| crystal | space group | method | result |
|---|---|---|---|
| Sc3V2Ge4 | Pnma | ML-r²SCAN | Drude plasma frequency 1.31 eV |
| HfNbGe2Sb2 | P4mm | ML-r²SCAN | Drude plasma frequency 3.24 eV |
| ZnCuYLa | P4mm, tetragonal | ML-r²SCAN | Drude plasma frequency 3.96 eV |
| Sn2Ca9B | Pm, monoclinic | ML-r²SCAN | Drude plasma frequency 1.30 eV |
| Bi2ZnMg3Y24N6 | P-62m, hexagonal | ML-r2SCAN+rVV10 | Drude plasma frequency 1.46 eV |
| ZnMn2Hf2 | Cmmm, orthorhombic | ML-r²SCAN | Drude plasma frequency 3.16 eV |
| PtZn4Cu3Ba2 | P-4m2, tetragonal | ML-r²SCAN | Drude plasma frequency 4.24 eV |
| Ho18As6IrRu2 | R3, rhombohedral | ML-r2SCAN+rVV10 | Drude plasma frequency 1.39 eV |
| Ir2GaAlCa2 | Pnma, orthorhombic | ML-r2SCAN, from the Fermi surface | average unscreened plasma frequency 3.46 eV |
| CuZrSi | Imm2, orthorhombic | ML-r²SCAN | Drude plasma frequency 3.54 eV |
| Sn10Te7P2S | P21/c | ML-r2SCAN+rVV10 | Drude plasma frequency 2.58 eV |
| Zn4InSb12 | Im-3, cubic | ML-r²SCAN | Drude plasma frequency 3.23 eV |
| CdPt5Sr4 | C2/m, monoclinic | ML-r²SCAN | Drude plasma frequency 3.11 eV |
| Zn4Ca5 | C2/m, monoclinic | ML-r2SCAN, from the Fermi surface | average unscreened plasma frequency 3.60 eV |
| Pd8AgAl2 | Immm | ML-r²SCAN | r2SCAN plasma frequency 4.54 eV |
| Au2Sr5Ge2 | Cmce, orthorhombic | ML-r²SCAN | Drude plasma frequency 1.73 eV |
| SnRh2 | I4/mmm, tetragonal | ML-r²SCAN | Drude plasma frequency 5.26 eV |
| RhCuFeY | P1, triclinic | ML-r²SCAN | Drude plasma frequency 2.74 eV |
| Ba4Tb2Mn4Fe45Mo2 | R-3m | ML-r²SCAN | Drude plasma frequency 2.09 eV |
| Fe3ZnC | Cmcm | ML-r²SCAN | Drude plasma frequency 3.11 eV |
| Sn2NiCo | P-3m1, trigonal | ML-r²SCAN | Drude plasma frequency 5.34 eV |
| Mo6CdSe8 | I-4, tetragonal | ML-r²SCAN | Drude plasma frequency 0.97 eV |
| PtNi8Co11Ga12 | P3m1, trigonal | ML-r²SCAN | Drude plasma frequency 4.20 eV |
| Y5Os2Sb | I4/mcm | ML-r²SCAN | Drude plasma frequency 2.21 eV |